Surrogate-model predictions

Formula	Functional	Remark	Ideal work of separation [J/m^2]
I4/mmm WSi<sub>2</sub>(110) on P4/nmm LaOF(101)	ML-r2SCAN+rVV10	this method failed a lab check: work of separation	1.16
C2/m BaBiO3(111) on Pa-3 RuTe2(110)	ML-r2SCAN+rVV10	-	1.49